Surrogate-model predictions

## 4H-CSi (space group P6_3mc), P_Si-Y_Si associate
ML-predicted HSE06 results
binding energy (positive if they attract) (Fermi level at the valence band's top): 0.13 eV

## rhombohedral AlLaO3, Ba_Al-Sn_Al associate
ML-estimated HSE06 results
remark: shallow levels aren't counted
transition level above valence band (+2/+1): 0.9 eV

## 2H-WSe2 (space group P63/mmc), Cd on W's site next to Mo on W's site
ML-estimated HSE06 results
binding energy (positive if they attract) (Fermi level at the conduction band's bottom): -0.12 eV

## m-HfO2, Ni_Hf-Va_O associate
ML-predicted HSE06 results
binding energy (positive if they attract) (Ni_Hf(-3) + v_O(0) → Ni_Hf–v_O(-3)): 1.12 eV